Estimates for ideal, clean interfaces

{"formula": "hexagonal HfB₂(0001)/cubic HfRu(100)", "xc": "estimated r2SCAN+rVV10", "work of separation [J/m²]": 5.92}
{"formula": "cubic BaF₂(110)/orthorhombic BiVO₄(010)", "xc": "estimated r2SCAN+rVV10", "work of separation [J/m²]": 0.48}
{"formula": "trigonal SiTe₂(0001)/trigonal AgScSe₂(101̄0)", "xc": "estimated r2SCAN+rVV10", "remark": "this method failed a lab check: work of separation", "work of separation [J/m²]": 0.3}
{"formula": "P63/mmc Ti(0001) on R-3m Ti8C5(01-15)", "xc": "estimated r2SCAN+rVV10", "work of separation [J/m²]": 4.33}
{"formula": "Fm-3m ScAs(100) on Fd-3m MgCu2(100)", "xc": "estimated r2SCAN+rVV10", "work of separation [J/m²]": 1.64}
{"formula": "low-BaSi₂O₅(100)/trigonal BaMg₂As₂(0001)", "xc": "estimated r2SCAN+rVV10", "work of separation [J/m²]": 0.69}
{"formula": "hexagonal PdTe(101̄0)/hexagonal BaAg₅(0001)", "xc": "estimated r2SCAN+rVV10", "work of separation [J/m²]": 1.38}
{"formula": "orthorhombic ZrTe₅(010)/hexagonal NbSi₂(101̄0)", "xc": "estimated r2SCAN+rVV10", "work of separation [J/m²]": 1.23}